Rough figures, taken from calculations and perturbed at random

| Formula | Symmetry | System | Theory | Remark | Result |
|---|---|---|---|---|---|
| monoclinic HfO2 | - | F interstitial beside a N_O substitution | approximate HSE06 | N_O–F_i(+4) can rearrange into a lower defect; the host may rearrange around N_O–F_i(+4); N_O–F_i can rearrange into a lower defect; the host may rearrange around F_i(0); F_i can rearrange into a lower defect | fixed-charge binding energy for N_O(+4) + F_i(0) → N_O–F_i(+4) 1.84 eV |
| GaN | P63mc | Ni(i), q = 0, wurtzite | approximate HSE06 | - | migration enthalpy (within the (0 0 1) plane) 0.89 eV |